These calculated values have been blurred a little, so none is exact

Within approximate r2SCAN, interstitial La in charge state +3 in rutile GeO2 (remark: r2SCAN's barrier changed by -0.31 eV from the smaller supercell to the larger, so it may not be converged in the cell's size; In r2SCAN a form with the displaced host atom further from the guest, or the host further rearranged, lies up to 0.1 eV below the lowest compact form) is found to have a migration energy (in all three dimensions) of 2.03 eV.
Within approximate HSE06, Ta at a Mo site paired with a vacancy on the S site in 2H-MoS2 [P63/mmc] is found to have a transition level above valence band (-1/-2) of 1.38 eV.
Within approximate r2SCAN, the +1 state of diffusing As interstitials in Si3N4 (β-phase) is found to have a kinetic barrier to long-range diffusion (along [0 0 1]) of 0.21 eV.
Sc in place of one Al atom beside S replacing a N atom in wurtzite AlN was studied in approximate HSE06 (remark: at or just beyond a band edge in HSE06), where its 0/-1 thermodynamic level (from VBM) equals 5.79 eV.
Mg on In's site next to Sn on In's site in bixbyite In2O3 was studied in approximate HSE06, where its binding energy (positive if they attract) (Mg_In(0) + Sn_In(+1) → Mg_In–Sn_In(+1)) equals 0.71 eV.
Within approximate r2SCAN, vacancy-mediated W_Ag (V_Ag partner) in Ag (fcc) (remark: The lowest form has the vacancy as far from the guest as the definition allows, so they may repel, and be kept together only by the definition) is found to have a migration barrier (in all three dimensions) of 1.32 eV.
Interstitial W atoms, q = +6 in SnO2 [P42/mnm] (rutile) was studied in approximate r2SCAN (remark: r2SCAN's barrier changed by -0.32 eV from the smaller supercell to the larger, so it may not be converged in the cell's size; In r2SCAN another form that isn't compact lies up to 0.2 eV below the one that the barrier counts from; The lowest form's or the saddle's largest moves, in the smaller cell and then in HSE06, add up to over 0.8 Å, so HSE06's value is less sure), where its migration energy (within the (0 0 1) plane) equals 1.8 eV.
The interstitial Ga atom [+3] in zircon, ZrSiO4 was studied in approximate r2SCAN, where its migration barrier (along [0 0 1]) equals 0.08 eV.
Within approximate r2SCAN, vacancy-mediated Si_Zn (V_Zn partner) in charge state 0 in ZnS (zinc-blende) is found to have a migration barrier (in all three dimensions) of 2.7 eV.
Within approximate HSE06, substitutional O on the N sublattice next to the Ga vacancy in hexagonal GaN is found to have a stabilization energy of the pair in O_N(+1) + v_Ga(-2) → O_N–v_Ga(-1) of 1.94 eV.
Within approximate HSE06, Ge at a La site beside a Ge atom occupying a La site in hexagonal La2O3 (remark: some electrons of Ge_La–Ge_La(-4) may be the host's own; Ge_La–Ge_La(-4) may not be converged; the host may rearrange around Ge_La–Ge_La(-4)) is found to have a transition level above valence band (-2/-4) of 5.2 eV.
Within approximate HSE06, Ca on the Hf site next to an extra, interstitial Li atom in monoclinic HfO2 (remark: the host may rearrange around Ca_Hf–Li_i(+1); the host may rearrange around Ca_Hf(0)) is found to have a binding energy of the +1 complex of 0.28 eV.
Within approximate HSE06, the 1NN complex of substitutional Sn on the Ge site with As on the Ge sublattice in diamond-cubic Ge [Fd-3m] is found to have a binding energy for E_F pinned at the valence band's top of -0.24 eV.
The V_O-H_i complex in cubic Y2O3 was studied in approximate HSE06 (remark: the atom fills the vacancy), where its +3/+1 level relative to the VBM equals 1.62 eV.
A vacant silicon site beside a carbon atom occupying a silicon site in Si-I was studied in approximate HSE06, where its binding energy associated with C_Si(0) + v_Si(0) → C_Si–v_Si(0) equals 0.41 eV.
A complex of the V_Ga defect and Si occupying one Ga site at nearest-neighbour separation in zinc-blende GaP was studied in approximate HSE06 (remark: Si_Ga–v_Ga can rearrange into a lower defect; v_Ga can rearrange into a lower defect), where its binding energy associated with Si_Ga(+1) + v_Ga(0) → Si_Ga–v_Ga(+1) equals 0.2 eV.
A vacancy of Te next to interstitial H in zinc-blende CdTe was studied in approximate HSE06, where its binding energy (positive if they attract) (v_Te(0) + H_i(+1) → v_Te–H_i(+1)) equals 1.63 eV.
Within approximate HSE06, the C_O-C_O pair in alpha-quartz SiO2 is found to have a binding energy when E_F lies at mid-gap of 4.62 eV.
Within approximate HSE06, B on Si's site next to P on Si's site in hafnon, HfSiO4 is found to have a thermodynamic +1/0 level above the valence band of 0.76 eV.
Within approximate HSE06, a C_S substitution in 2H-WS2 is found to have a 0/-1 level, VBM-referenced of 0.09 eV.
Ga on As's site next to Te on As's site in zinc-blende GaAs was studied in approximate HSE06, where its binding energy (positive if they attract) (Ga_As(-1) + Te_As(+1) → Ga_As–Te_As(0)) equals 0.89 eV.
The 1NN complex of N substituting for O with a single H interstitial in Cu2O [Pn-3m] was studied in approximate HSE06, where its binding energy, neutral complex from neutral partners equals 2.14 eV.
The Zn_Ga-V_Ga pair in InGaZnO4 [P2/m] (an ordered alloy) was studied in approximate HSE06 (remark: Zn_Ga–v_Ga(+1) can rearrange into a lower defect; the host may rearrange around Zn_Ga–v_Ga(+1); the host may rearrange around v_Ga(0); v_Ga can rearrange into a lower defect), where its binding energy (positive if they attract) (Zn_Ga(+1) + v_Ga(0) → Zn_Ga–v_Ga(+1)) equals 1.69 eV.
Within approximate HSE06, Si occupying one Ga site and substitutional N on the O site on neighbouring sites in β-Ga2O3 is found to have a binding energy evaluated at mid-gap of 0.18 eV.